Estimates from a network trained on simulations for real and hypothetical materials.

compound	space group	system	method	remark	result
H-terminated diamond(001) contacted by TiSi	-	-	ML-r²SCAN with HSE06 band edges	this method failed a lab check	n-type barrier height 4.84 eV
monoclinic C14H18BrNOS	P2_1, no. 4	-	ML-r²SCAN+rVV10	-	me* 6.1 m_e
InxGa1−xAs (x = 0.75)/InxGa1−xSb (x = 0.1875) heterojunction on InP(001)	-	-	ML-HSE06 + spin-orbit coupling	this method failed a lab check	band offset VBM(In0.75Ga0.25As) − VBM(In0.1875Ga0.8125Sb) -0.85 eV
rock salt-structured LiF(001) with a Zr(0001) overlayer	-	-	ML-r²SCAN+rVV10 with HSE06 band edges	-	n-type barrier height 4.80 eV
InAs/In0.75Al0.25As0.9375Sb0.0625 on Al0.0625Ga0.9375Sb(001)	-	-	ML-HSE06 + spin-orbit coupling	this method failed a lab check	band offset CBM(In0.75Al0.25As0.9375Sb0.0625) − CBM(InAs) 0.30 eV
SrCdBi2	I4/mmm	(107) surface	ML-DFT-PBEsol	-	surface formation energy 0.53 J m-2
cubic cesium sodium iron fluoride Cs2NaFeF6 (100) surface	Fm-3m, no. 225	from the bulk band edges	ML-r²SCAN+U	-	ionization energy 6.03 eV
cubic magnesium zinc sulfide Mg3ZnS4	P-43m, no. 215	S_i center, in the growth limit that most favours this defect	ML-r²SCAN+rVV10 with HSE06 band edges	further charges may be stable	E_form (EF at midgap) 1.45 eV
orthorhombic LaInO3(110)/cubic SrS(100) heterointerface	-	-	ML-r²SCAN+rVV10 with HSE06 band edges	-	band offset VBM(LaInO3) − VBM(SrS) -1.13 eV
monoclinic BaZn2Y2 intermetallic	C2/m, no. 12	(20-1)-oriented surface	ML-DFT-r2SCAN	-	surface formation energy 0.57 J m-2
ZnTe(001) contacted by VAu2	-	-	ML-DFT-r2SCAN	-	interface energy per unit area 0.75 J m-2
tetragonal KCaGe2Mo2F14	P4/nmm, no. 129	-	ML-DFT-HSE06	-	high-frequency dielectric constant ε∞ 2.39